Estimated by a model fitted to DFT

1. diamond cubic silicon in Fd3̄m, No. 227, As_Si–Feᵢ: estimated HSE06 E_bind for neutral pair from neutral constituents (energy released on pairing) 0.09 eV
2. monoclinic hafnium oxide in P2₁/c, No. 14, Be_Hf–Cu_Hf: ML-estimated HSE06 E_bind for Be_Hf′ + Cu_Hf′ -> (Be_Hf–Cu_Hf)′′ (energy released on pairing) 1.15 eV
3. α-quartz silica, Beᵢ–Beᵢ: ML-estimated HSE06 E_bind for Beᵢ× + Beᵢ•• -> (Beᵢ–Beᵢ)•• (energy released on pairing) 1.21 eV
4. bixbyite indium oxide in Ia3̄, No. 206, Hf_In–V_In: surrogate HSE06 E_bind for Fermi level in the middle of the gap (energy released on pairing) 0.49 eV
5. zincite (zinc oxide), Cuᵢ–Liᵢ: surrogate HSE06 E_bind for Cuᵢ• + Liᵢ• -> (Cuᵢ–Liᵢ)•• (energy released on pairing) -0.27 eV
6. rutile tin dioxide in P4₂/mnm, No. 136, Ta_Sn–Mnᵢ: surrogate HSE06 E_bind for neutral pair from neutral constituents (energy released on pairing) 0.17 eV
7. IGZO in P2/m, No. 10, Hf_In–Mg_Ga, an ordered alloy: estimated HSE06 E_bind for Hf_In• + Mg_Ga′ -> (Hf_In–Mg_Ga)× (energy released on pairing) 0.41 eV
8. θ-alumina in C2/m, No. 12, Ga_O–Sn_Al: ML-estimated HSE06 E_bind for Fermi level at the conduction band minimum (energy released on pairing) 0.75 eV
9. monoclinic zirconia in P2₁/c, No. 14, As_Zr–Sc_Zr: ML-estimated HSE06 E_bind for As_Zr′ + Sc_Zr′ -> (As_Zr–Sc_Zr)′′ (energy released on pairing) -0.02 eV
10. wurtzite gallium nitride in P6₃mc, No. 186, Sn_Ga–Cuᵢ: ML-HSE06 E_bind for neutral pair from neutral constituents (energy released on pairing) 0.93 eV
11. carbon in Fd3̄m, No. 227, O_C–Beᵢ: estimated HSE06 E_bind for O_C× + Beᵢ× -> (O_C–Beᵢ)× (energy released on pairing) 3.77 eV
12. monoclinic gallium oxide, Nᵢ–Oᵢ: surrogate HSE06 E_bind for Fermi level at the conduction band minimum (energy released on pairing) 0.04 eV
13. C-type yttrium oxide, Mg_Y–Oᵢ: estimated HSE06 E_bind for neutral pair from neutral constituents (energy released on pairing) 0.89 eV
14. beta-silicon nitride, Ge_Si–Na_Si: surrogate HSE06 E_bind for Fermi level at the valence band maximum (energy released on pairing) 0.19 eV
15. hexagonal lanthanum oxide in P3̄m1, No. 164, C_La–Cd_La: surrogate HSE06 E_bind for C_La•••• + Cd_La• -> (C_La–Cd_La)••••• (energy released on pairing) 0.37 eV
16. 4H-silicon carbide, P_C–V_Si: estimated HSE06 E_bind for Fermi level at the conduction band minimum (energy released on pairing) 3.77 eV